Estimated by a model fitted to DFT

4H-silicon carbide, scandium substituting for silicon complexed with tin substituting for silicon
functional: ML-estimated HSE06
binding energy ((Sc_Si–Sn_Si)^× formed from Sc_Si^× + Sn_Si^×, positive means attraction): -0.05 eV

hafnia (Pca21), lithium substituting for hafnium complexed with strontium substituting for hafnium
functional: ML-HSE06
binding energy ((Li_Hf–Sr_Hf)′′ formed from Li_Hf^× + Sr_Hf′′, positive means attraction): 1.28 eV

wurtzite GaN (P63mc), P on N's site next to Sb on Ga's site
functional: surrogate HSE06
binding energy ((P_N–Sb_Ga)^•• formed from P_N^× + Sb_Ga^••, positive means attraction): 0.03 eV

α-aluminum oxide (R-3c), sodium substituting for aluminum complexed with a sodium interstitial
functional: estimated HSE06
binding energy ((Na_Al–Na_i)^× formed from Na_Al′ + Na_i^•, positive means attraction): 0.97 eV